Learned estimates of DFT results for real and hypothetical materials (not simulated directly).

[ML-r2SCAN meta-GGA] orthorhombic AgO₈TaV₂ (Pnma, orthorhombic): crystal binding energy relative to isolated atoms = 5.96 eV/atom